1. monoclinic silver terbium niobium oxide (AgTb4Nb5O20) in #13, (010) face: an ML model of the study of adsorption in HSE06+D4 (starting from r2SCAN's structures) ΔE_ads(H2O) at the HSE06-D4 level -1.18 eV
2. hexagonal La6CoBi2 intermetallic in #189, (11-20) face: ML-RPBE DFT-RPBE CH3 adsorption energy 0.17 eV
3. triclinic niobium molybdenum platinum oxide (Nb2MoPtO9) in #1, (1-13) face: an ML model of the study of adsorption in HSE06 (starting from r2SCAN's structures) adsorption energy E_ads of H2O calculated with the HSE06 hybrid functional -1.47 eV
4. GaCo7Si37Pt in Cmc21, (131) surface: an ML model of the study of adsorption in HSE06 (starting from r2SCAN's structures) adsorption energy E_ads of OH calculated with the HSE06 hybrid functional -1.11 eV
5. Fe2Rh3 in I4/mmm, (100) surface: an ML model of the study of adsorption in HSE06+D4 (starting from r2SCAN+rVV10's structures) energy of adsorption of sulfur from D4-corrected HSE06 -2.59 eV
6. orthorhombic YN5Zn7(001) surface in #44: an ML model of the study of adsorption in HSE06+D4 (starting from r2SCAN's structures) ΔE_ads(OH) at the HSE06-D4 level -0.90 eV
7. K2BeSiS4 in Fddd, (311) surface: ML-BEEF-vdW, on RPBE's structures E_ads(S) from BEEF-vdW 0.61 eV
8. tetragonal YBe3AlNiAu4(001) surface in #129: ML-r²SCAN E_ads(H) from r2SCAN -0.37 eV